Estimates, from a fitted model

Columns: ML-estimated band gap energy [eV]; ML-estimated bulk modulus [GPa]; ML-estimated heat of formation [eV per atom]; ML-estimated indentation hardness [GPa]; ML-estimated low-frequency dielectric constant
Cu$_{2}$GeTe$_{2.7}$S$_{0.3}$: 0.46 55 -0.17 2.60 15.3
Mg1 N2 Zn2: 1.90 140 -0.42 6.3 25.0
Cs3As1.6Bi0.4Cl9 (P321): 2.91 13 -1.5 0.71 10.2
V$_{2}$O$_{4.99}$Te$_{0.01}$: 2.20 71 -2.3 5.3 19.1
Na$_{2}$Zn$_{0.99}$Mg$_{0.01}$V$_{2}$O$_{7}$: 2.93 45 -2.3 3.87 7.8
Mg1 Rh2 S4: 1.41 100 -0.8 4.34 11.5
H2 I6 O5 Pb4 Sb2: 2.35 24 -0.9 1.06 24.8
potassium thiogallate: 3.65 31 -1.3 1.55 8.5
Ag$_{0.25}$H$_{0.75}$SrPO$_{4}$: 3.93 69 -2.6 3.81 8.5
H1 O2 Rh1: 2.05 180 -1.0 10.9 11.2
Na0.65Li0.35H: 5.24 23 -0.33 0.92 10.0
Cu2.8Ag0.2Cd2In3S8: 1.64 62 -0.64 2.35 10.5
CoInS: 0.48 90 -0.45 4.85 28.8
RbSmSn$_{0.2}$Ge$_{0.8}$Se$_{4}$: 2.10 23 -1.3 2.00 11.3
Ag$_{0.06}$In$_{1.94}$Se$_{3}$: 1.53 33 -0.61 1.78 14.1
Sr$_{2}$Ni$_{0.91}$Mg$_{0.09}$WO$_{6}$: 3.19 150 -2.7 8.3 17.4
K4Mg4Si19: 0.93 60 -0.09 4.80 16.0
Na2Cd4SnAs4: 0.54 43 -0.32 1.71 22.1
Cu1 Rb1 S4 Tb2: 1.96 58 -1.9 2.85 12.5